Q: What does ML-r2SCAN with HSE06's shift give for a-AsSbTe (atomic ratio As:Sb:Te = 21:19:60) (remark: a learned potential made the glass; this method failed a lab check)?
A: The estimated Tauc bandgap Eg is 0.63 eV.

Task: estimate the ML-DFT (r2SCAN) result for Li2Sb2Se5 in P-1, no. 2.
Answer: ΔEf -0.60 eV per atom

Q: What does ML-DFT (r2SCAN) give for LuLi3Cl6 in C2, no. 5?
A: The shear elastic modulus is 12.2 GPa.

Q: What does an ML model of the study of a defect (r2SCAN, against HSE06's band edges) give for a C interstitial defect (C_i) in AlZn2CuTe4 in I-42m, no. 121 (remark: further charges may be stable)?
A: The E_form (mid-gap Fermi level, growth conditions favoring the defect) is 4.49 eV.

Q: What does ML-r2SCAN+rVV10 give for amorphous In52Sn22Ge14W12 oxide (remark: a learned potential made the glass)?
A: The elastic modulus (E) is 97 GPa.

Q: What does ML-r2SCAN+rVV10 give for C2/c GdNbO4(010) on Fm-3m TbN(100), fit 2 (remark: this method failed a lab check)?
A: The interfacial work of separation is 0.95 J/m².

Task: estimate the ML-DFT (r2SCAN) result for PtNiZrSc in F-43m, no. 216.
Answer: plasma frequency ωp 5.32 eV

Task: estimate the ML-r2SCAN+rVV10 with HSE06 band edges result for Pm-3m Na3OCl(110) on F-43m CuBr(110).
Answer: valence-band offset (Na3OCl minus CuBr) -0.01 eV

Q: What does ML-DFT (r2SCAN) give for GaNb3O9 in Pmc21?
A: The static dielectric constant ε0 is 42.1.

Task: estimate the ML-DFT (r2SCAN) result for the Hf2Cu2O5 (010) surface in P-1, no. 2.
Answer: E_vac − E_VBM 5.07 eV

Task: estimate the ML-r2SCAN+rVV10 result for the (150) surface of Th4PtAs3 in Cmcm.
Answer: vacuum work function 3.20 eV

Q: What does ML-DFT (r2SCAN) give for ZrZnO3 in R3m, no. 160?
A: The bulk modulus K is 176 GPa.

Q: What does an ML model of a dielectric-dependent hybrid with spin–orbit coupling give for a La0.5Y0.5Al0.25Ga0.75O3/KTa0.25Sb0.75O3 heterostructure on K0.5Ag0.5NbO3(001) (remark: this method failed a lab check)?
A: The valence-band offset (La0.5Y0.5Al0.25Ga0.75O3 minus KTa0.25Sb0.75O3) is 0.43 eV.

Q: What does ML-r2SCAN+rVV10 give for monolayer GaSe on an As (01-12) electrode?
A: The unrelaxed work of adhesion is 0.30 J/m².

Task: estimate the ML-DFT-PBEsol result for KBaO in P4/nmm, no. 129.
Answer: ΔEf -1.60 eV per atom

Q: What does ML-DFT (r2SCAN) give for ordered Mg0.4Cd0.6Se in Cmc21, no. 36?
A: The electronic contribution to the dielectric constant is 5.36.